Values estimated by a neural network for real and hypothetical materials (not simulated directly).

Calculations on Ho₃O₁₄Sb₃Si (space group P1̄, triclinic) with ML-HSEsol yield an enthalpy of formation of -2.6 eV per atom.
With ML-r2SCAN+rVV10, we obtain for a film of cubic AuZn(111) on orthorhombic BaTiO₃(010) (remark: this method failed a lab check) a work of separation (WoS) of 1.1 J/m^2.
Calculations on CaCoY₂ (space group C2/m, monoclinic) with ML-DFT-r2SCAN yield a bulk modulus K of 32 GPa.
Calculations on As₃H₂InS₂Si₃ (space group P3m1, trigonal) with ML-DFT-r2SCAN yield a predicted VBM–CBM gap of 1.6 eV.
Calculations on the In₀.₁₂₅Ga₀.₈₇₅As₀.₈₁₂₅P₀.₁₈₇₅/ZnSe₁₋ₓTeₓ (x = 0.1875) interface, coherently strained to (001)-oriented GaAs with ML-HSE06 + SOC (remark: this method failed a lab check) yield a valence band offset (first layer relative to the second layer) of 0.5 eV.
With ML-r2SCAN+rVV10 with HSE06 band edges, we obtain for the cubic InP(111)B/trigonal Se(101̄0) heterointerface a valence band offset (film relative to the substrate) of 0.0 eV.
Calculations on S on O's site in HfO2 (space group Pbca) (in the growth that favours it most) with ML-r2SCAN with HSE06 band edges (remark: further charges may be stable) yield a defect formation energy at mid-gap of 2.2 eV.
With ML-r2SCAN with HSE06 band edges, we obtain for a bismuth-site vacancy (V_Bi) in BiCuOSe₂Sr (space group P2₁/m, monoclinic) (in the growth that favours it most) (remark: further charges may be stable) a defect formation energy at mid-gap of 1.3 eV.